Learned estimates of DFT results for materials that may not exist:

compound & space group & system & method & remark & VBM depth below vacuum [eV] \\
\hline
LiSbS$_2$(13$\bar{4}$4) surface & R$\bar{3}$, no. 148 & from the bulk band edges & ML-DFT (r2SCAN) & - & 5.50 \\
Mg2BeTe2S & C2/m & (101) surface, from the bulk band edges & ML-r2SCAN+rVV10 & - & 5.78 \\
HfSiH12C8O8 & P21 & (101) surface, from the bulk band edges & ML-DFT (r2SCAN) & - & 6.97 \\
KMgPO$_4$·H$_2$O(010) surface & Pmn2$_1$, no. 31 & from the bulk band edges & ML-hybrid DFT (HSE06) & - & 6.01 \\
ThRhGe & F-43m & (100) surface, from the bulk band edges & ML-r2SCAN+rVV10 & - & 3.98 \\
Se$_2$O$_5$(001) surface & P2$_1$/c, no. 14 & from the bulk band edges & ML-hybrid DFT (HSE06) & - & 9.11 \\
CaSeO$_3$(011) surface & P2$_1$/c, no. 14 & from the bulk band edges & ML-hybrid DFT (HSE06) & - & 6.99 \\
InCrNbO$_7$(0001) surface & P$\bar{3}$, no. 147 & from the bulk band edges & ML-hybrid DFT (HSE06) & - & 9.68 \\
RbTlBr$_2$(10$\bar{1}$4) surface & R$\bar{3}$m, no. 166 & from the bulk band edges & ML-DFT (r2SCAN) & - & 5.62 \\
Ga(SeO4)F & C2/c & (10-1) surface, from the bulk band edges & ML-hybrid DFT (HSE06) & - & 10.62 \\
Ca2Y2O5 & R-3m & (10-14) surface, from the bulk band edges & ML-DFT (r2SCAN) & - & 4.72 \\
SrNdCsS3 & Pnma & (100) surface, from the bulk band edges & ML-hybrid DFT (HSE06) & 4f levels left out & 4.63 \\